| crystal | space group | method | elastic stiffness C11 [GPa] |
|---|---|---|---|
| Ca$_3$Y$_3$Pd$_2$Au | #13 | ML-r2SCAN | 60 |
| Sn4Se3 | R-3m | ML-r²SCAN+rVV10 | 77 |
| YTiVIr$_2$ | #111 | ML-r2SCAN | 234 |
| In$_2$PtAl$_3$ | #166 | ML-r2SCAN | 137 |
| CaYGaGeO6 | Pm | ML-r2SCAN | 328 |
| Mg$_2$U$_4$P$_4$Pt$_7$Au$_7$ | #139 | ML-r2SCAN | 202 |
| Pd$_2$Cu$_5$Zn | #123 | ML-r2SCAN | 216 |
| Ca$_4$Al$_6$WO$_{16}$ | #119 | ML-r2SCAN | 165 |